We used a machine-learned model to estimate what the named method would give for every value below; these are not calculations or measurements. Some random noise has been added.

The surrogate r²SCAN+rVV10 data give the relaxed work of separation for the gold (111)/Co-terminated cobalt monosilicide (111) stack with O at a coverage of 0.23 ML between the layers (remark: this method has passed no lab check, and failed one on pairs that react) as 1.85 J/m².
Evaluating the E_bind (neutral pair from neutral constituents, positive means attraction) for a Co–B defect pair (Co_i–B_i) in rhombohedral AlLaO3 with surrogate HSE06 hybrid DFT gives 1.1 eV.
Result for the H_i defect located at the silicon (110)/vanadium digermanide boundary (remark: an idealized interface), surrogate r2SCAN meta-GGA level, dopant segregation energy: about -1.3 eV.
According to surrogate HSE06 hybrid DFT, the binding energy (positive if they attract) (between neutral defects) for a gold–phosphorus defect pair (Auᵢ–P_Ga) in beta-gallium oxide equals 1.03 eV.
According to surrogate HSE06 hybrid DFT, the binding energy of the complex (energy cost of separating the pair) for neutral defects for As on C's site next to Be on Si's site in 3C-SiC (F-43m) equals 3.2 eV.
Entry for the platinum (111)-on-zinc oxide (11$\bar{2}$0) interface carrying 9.2 atoms of O per square nanometre (remark: this method failed a lab check: a work of adhesion's change between two substrates): surrogate r²SCAN+rVV10 work of separation (relaxed, with the impurity staying on whichever surface gives the lower energy) = 0.78 J/m².
Q: What is the surrogate r²SCAN+rVV10 work of separation after relaxation for an overlayer of silver (001) on scandium oxide (110) with Cl impurities at 5.1e14 cm⁻² at the buried interface (remark: this method failed a lab check: a work of adhesion's change between two substrates)? A: 0.6 J/m².
Estimated bulk-to-interface transfer energy (dopant energy at the best interface site minus that in the semiconductor) for interstitial Al in the interfacial region of NbCo$_2$Ga/silicon (001) (remark: an idealized interface) (surrogate r2SCAN meta-GGA): -2.1 eV.
The surrogate r2SCAN meta-GGA prediction for the bulk-to-interface segregation energy of interstitial Al placed at the RhSb-on-silicon (001) interface (remark: an idealized interface) is -2.8 eV.
Q: What is the surrogate r²SCAN+rVV10 relaxed work of separation (cost per unit area of detaching the film, with the impurity on the more favourable face) for calcium fluoride (111) covered first with 7.9 atoms/nm² of S and then with ruthenium (0001) (remark: this method failed a lab check: a work of adhesion's change between two substrates)? A: 0.3 J/m².
In surrogate HSE06 hybrid DFT, the trapping energy (energy released when the neutral cluster binds one more neutral interstitial) associated with an extra Cl atom between lattice sites attached to a dopant-vacancy complex of composition Se2V in diamond cubic Si (Fd3̄m) is 4.0 eV.
Surrogate r²SCAN+rVV10 predicts the relaxed work of separation for a film of titanium nitride (001) on hafnium carbide (001) with an amount of B equivalent to 0.50 ML at the interface (remark: this method has passed no lab check, and failed one on pairs that react) to be about 2.0 J/m².
In surrogate r2SCAN meta-GGA, the work of adhesion (energy per area to part the interface into relaxed surfaces, leaving the impurity where the energy is lower) associated with molybdenum (110) on tetragonal zirconia-type hafnium oxide (001) with 4.7 O atoms per square nanometre trapped beneath the film (remark: not checked against measurements) is 1.9 J/m².
For the iridium (111)/O-terminated PtCoO$_2$ (0001) interface with a sheet density of 1.0e15 B atoms per cm² (remark: not checked against measurements), we find the surrogate r2SCAN meta-GGA relaxed interfacial work of separation to be 3.70 J/m².
The entry for an interstitial Ru atom at the buried interface of NiZn-covered silicon (001) (remark: an idealized interface) records the surrogate r2SCAN meta-GGA segregation energy (energy change on moving the dopant from inside the semiconductor to its most stable interface site) as -2.30 eV.
With surrogate HSE06 hybrid DFT, the binding energy (positive if they attract) (between neutral defects) for the Bi_Si–Co_i complex in zinc-blende SiGe (F-43m, an ordered alloy) is 0.46 eV.
